Surrogate-model predictions

* zinc-blende AlAs (space group F-43m), Ta on Al's site next to interstitial Be: ML-HSE06 binding energy with the Fermi level at mid-gap 0.34 eV
* wurtzite GaN (space group P63mc), one F atom in an interstitial position directly beside one N atom in an interstitial position: estimated HSE06 binding energy in the neutral charge state 2.4 eV